Machine-learning estimates, not calculations

Pnma LaBO3(101) on Pmc21 ScAlN2(010) [wurtzite (10-10)] by ML-predicted r2SCAN+rVV10 → work of separation 1.77 J/m²
Pm-3m PrMg (100) grown on I4/mmm In (101) by ML-predicted r2SCAN+rVV10 → work of separation 1.96 J/m²
C2/m Hf2Te (001) grown on I4/mmm TiAl3 (001) by ML-predicted r2SCAN+rVV10 → work of separation 2.05 J/m²
Pmn21 Cu3PSe4(010) on R-3m SrUO4(01-12) by ML-predicted r2SCAN+rVV10 → work of separation 0.72 J/m²
P63/mmc NbSe2(0001) on I4/mcm CoSn2(100) by ML-predicted r2SCAN+rVV10 → work of separation 0.77 J/m²
P-6m2 MoC(10-10) on Cmcm ScGe2(021) by ML-predicted r2SCAN+rVV10 → work of separation 2.78 J/m²
P-6m2 MoP (10-11) grown on Pbcn CaB2O4 (001) by ML-predicted r2SCAN+rVV10 (remark: this method failed a lab check: work of separation) → work of separation 0.74 J/m²
Fm-3m Ca (111) grown on I41/amd LuPO4 (100) by ML-predicted r2SCAN+rVV10 (remark: this method failed a lab check: work of separation) → work of separation 1.12 J/m²
Fm-3m Au (111) grown on P63/mmc BaAgSb (10-10) by ML-predicted r2SCAN+rVV10 (remark: this method failed a lab check: work of separation) → work of separation 1.31 J/m²
P63/mmc WS2(0001) on P3221 CaIr2P2(0001) by ML-predicted r2SCAN+rVV10 → work of separation 0.64 J/m²
R-3m KLaS2(0001) on F-43m ZnTe(111)A by ML-predicted r2SCAN+rVV10 → work of separation 0.29 J/m²
Fm-3m Ir(110) on Fdd2 Sr3As4(010) by ML-predicted r2SCAN+rVV10 (remark: this method failed a lab check: work of separation) → work of separation 2.69 J/m²
R-3m MoB2 (10-14) grown on P63/mmc CrSb (10-10) by ML-predicted r2SCAN+rVV10 → work of separation 1.9 J/m²
Pm-3n V3Sn (110) grown on Fm-3m Co2MnGe (110) by ML-predicted r2SCAN+rVV10 → work of separation 5.01 J/m²
Pm-3m HoRh (100) grown on P63mc CdBr2 (0001) [4H polytype] by ML-predicted r2SCAN+rVV10 (remark: this method failed a lab check: work of separation) → work of separation 1 J/m²
Fm-3m Ag (100) grown on Pm-3m BaNbO3 (110) by ML-predicted r2SCAN+rVV10 → work of separation 1.03 J/m²